Surrogate-model predictions

monoclinic HfO2, La on the Hf sublattice immediately neighbouring one Ba atom in place of a host Hf atom by ML-predicted HSE06 → binding energy (positive if they attract) (between neutral defects) 0.7 eV
4H-SiC, nearest-neighbour pair of the Y-on-C substitution and Ga at a site normally held by Si by ML-HSE06 (remark: shallow levels aren't counted) → ε(+1/0) referenced to the valence band edge 1.26 eV
beta-Ga2O3, Ca_Ga-Mo_Ga complex by ML-predicted HSE06 (remark: shallow levels aren't counted) → +2/+1 level, VBM-referenced 1.76 eV
cubic GaAs, aluminum on the gallium site paired with tantalum at a gallium site by estimated HSE06 → charge-conserving binding energy for Al_Ga(0) + Ta_Ga(0) → Al_Ga–Ta_Ga(0) 0.04 eV
GaSb (space group F-43m), vanadium migration by the interstitial mechanism, zinc-blende, charge +2 by ML-estimated r²SCAN → migration barrier 1.22 eV
θ-Al2O3 (space group C2/m), In_Al substitution paired with Mg at an Al site by surrogate HSE06 (remark: shallow levels aren't counted) → transition level above valence band (+1/0) 0.18 eV
diamond cubic Si, Fe atom at an interstitial site paired with a Si_i interstitial by estimated HSE06 → neutral-state association energy 1.55 eV
baddeleyite (ZrO2), Be on Zr's site next to Si on Zr's site by surrogate HSE06 (remark: shallow levels aren't counted) → transition level above valence band (+1/0) 0.81 eV
wurtzite GaN, extra Be atom between lattice sites as a nearest neighbour of substitutional Hf on the Ga site by surrogate HSE06 → binding energy for all-neutral constituents -0.18 eV
zircon, ZrSiO4, Fe_Si-Mn_i pair by ML-estimated HSE06 → energy gain upon Fe_Si(-2) + Mn_i(0) → Fe_Si–Mn_i(-2) 0.84 eV
α-quartz SiO2, complex of As substituting for Si and an extra, interstitial Li atom by ML-HSE06 → defect-pair binding energy for As_Si(+1) + Li_i(+1) → As_Si–Li_i(+2) -1.31 eV